Surrogate-model predictions

bcc tungsten, vacancy-mediated Br diffusion on the W sublattice
functional: ML-predicted r2SCAN
migration barrier: 2.01 eV

bixbyite diindium trioxide (Ia3̄), Clᵢ-Cd_{In}
functional: ML-HSE06
E_bind (Fermi energy at the conduction band edge, positive = bound): 0.73 eV

4H-SiC (P63mc), In on Si's site next to Sb on C's site
functional: ML-estimated HSE06
E_bind (neutral pair from neutral constituents, positive = bound): 3.11 eV

monoclinic hafnium(IV) oxide, Oᵢ-Li_{Hf}
functional: ML-estimated HSE06
E_bind ((Li_{Hf}–Oᵢ)⁻³ formed from Li_{Hf}⁻³ + Oᵢ⁰, positive = bound): 0.8 eV

C (Fd-3m), O on C's site next to interstitial Ni
functional: ML-HSE06
remark: shallow levels aren't counted
ε(+1/0) − E_v: 1.89 eV

GaP (gallium monophosphide), Zn_{Ga}-C_{Ga}
functional: ML-estimated HSE06
E_bind (neutral pair from neutral constituents, positive = bound): 2.11 eV

GaAs (gallium monoarsenide), Nᵢ-Al_{Ga}
functional: ML-predicted HSE06
E_bind (Fermi energy at the conduction band edge, positive = bound): 0.39 eV

monoclinic zirconium(IV) oxide (P2₁/c), V_{O}-S_{O}
functional: ML-estimated HSE06
remark: shallow levels aren't counted
donor ionization energy (+1/0): 0.87 eV